# Output of a DFT surrogate for known or invented materials (not simulated directly)

According to ML-RPBE, a (130) slab of Sb4Y5Zn in I4/m has a RPBE adsorption energy of OH of -1.5 eV.
At the ML-RPBE level, a (001) slab of Ga3Nb2Pt in Cm shows a DFT-RPBE adsorption energy E_ads of H of -0.2 eV.
According to ML-RPBE, a (10-10) slab of In7NNb2 in P-6m2 has a DFT-RPBE adsorption energy E_ads of S of -1.1 eV.
According to ML-RPBE, a (0001) slab of TaW3 in P3 has a DFT-RPBE adsorption energy E_ads of O of -1.7 eV.
At the ML model of the study of adsorption in HSE06 (starting from r2SCAN+rVV10's structures) level, a (101) slab of S7Sb2 in P-1 shows a DFT-HSE06 adsorption energy of atomic hydrogen of 0.5 eV.
According to an ML model of the study of adsorption in HSE06 (starting from r2SCAN's structures), a (110) slab of Co2MgSn in Fm-3m has a DFT-HSE06 adsorption energy of atomic oxygen of -0.8 eV.
According to ML-RPBE, a (100) slab of BePtRhZn in F-43m has a DFT-RPBE adsorption energy E_ads of H of -0.4 eV.
According to ML-RPBE, the (10-11) surface of Na3Se8 in R-3 has a DFT-RPBE adsorption energy E_ads of O of 1.6 eV.